Estimated by a model fitted to DFT

interface between Cu3Au (111) and MoN (10−11) (δ-MoN structure) | ML-r2SCAN+rVV10 (remark: this method has passed no lab check, and failed one on pairs that react) | reversible work per unit area to separate the interface into two free surfaces 2.76 J/m2
HfRu (110) on a HfSiO4 (101) substrate | ML-r2SCAN+rVV10 (remark: this method failed a lab check: work of separation) | work per unit area to separate the interface into two free surfaces 2.22 J/m2
WTe2 (001) on an As2Te3 (001) substrate | ML-r2SCAN+rVV10 (remark: this method failed a lab check: work of separation) | work per unit area to separate the interface into two free surfaces 0.27 J/m2
Th (100) on a TiCoSb (100) substrate | ML-r2SCAN+rVV10 (remark: this method failed a lab check: work of separation) | work per unit area to separate the interface into two free surfaces 2.52 J/m2
Pm-3m HoTl(100) on F-43m GaSb(100) | ML-r2SCAN+rVV10 (remark: this method failed a lab check: work of separation) | work per unit area to separate the interface into two free surfaces 2.32 J/m2
Li2Te (111) on a BaMg2As2 (0001) substrate | ML-r2SCAN+rVV10 | work per unit area to separate the interface into two free surfaces 1.05 J/m2
Pnma Pt3Ge2(101) on Pm-3m HfRu(111) | ML-r2SCAN+rVV10 | work per unit area to separate the interface into two free surfaces 3.87 J/m2
tetragonal YSi2 (001) on a Co2MnGa (110) substrate | ML-r2SCAN+rVV10 | work per unit area to separate the interface into two free surfaces 3.27 J/m2